Approximate values: calculated results with some random noise added.

In approximate PBE0, the (−/3−) thermodynamic transition level above the valence band edge associated with P on Si's site next to a vacancy of Hf in HfSiO4 (I41/amd) (remark: P_Si–v_Hf can rearrange into a lower defect) is about 2.66 eV.
The table lists the approximate r2SCAN (−/2−) thermodynamic transition level above the valence band edge for a Mg–Be defect pair (Mg_Al–Be_Al) in wurtzite AlN as 0.73 eV.
Property: (0/2−) thermodynamic transition level above the valence band edge; system: a K–B defect pair (K_i–B_Si) in low quartz (SiO2) (remark: the host may rearrange around B_Si–K_i(-2); some electrons of B_Si–K_i(-2) may be the host's own); approximate PBE0 value: about 8.2 eV.
With the approximate PBE0 functional, the (+/0) thermodynamic transition level above the valence band edge for a Ge–B defect pair (Ge_Si–B_Si) in alpha-quartz SiO2 works out to about 0.70 eV.
In this work, the (0/−) thermodynamic transition level above the valence band edge for C on Si's site next to F on C's site in 4H-SiC (P63mc) at the approximate r2SCAN level is about 2.47 eV.
The approximate PBE0 number for the (−/2−) thermodynamic transition level above the valence band edge of a Sr–Cl defect pair (Sr_Zr–Cl_O) in baddeleyite (ZrO2) is 5.44 eV.
The table lists the approximate HSE06 (+/−) thermodynamic transition level above the valence band edge for a N–Li defect pair (N_Se–Li_Zn) in zincblende ZnSe (#216) (remark: the host may rearrange around Li_Zn–N_Se(+1)) as 0.30 eV.
The value we adopt for the approximate PBE0 (+/0) thermodynamic transition level above the valence band edge of a Ti–N defect pair (Ti_Ga–N_O) in beta-Ga2O3 (#12) is about 2.4 eV.
When a Ca–C defect pair (Ca_Al–C_Al) in sapphire (Al2O3) is treated with approximate HSE06, the (−/2−) thermodynamic transition level above the valence band edge is 5.40 eV.
In this work, the (−/3−) thermodynamic transition level above the valence band edge for B on N's site next to Si on B's site in h-BN (P63/mmc) (remark: B_N–Si_B(-3) may not be converged) at the approximate HSE06 level is 5.0 eV.
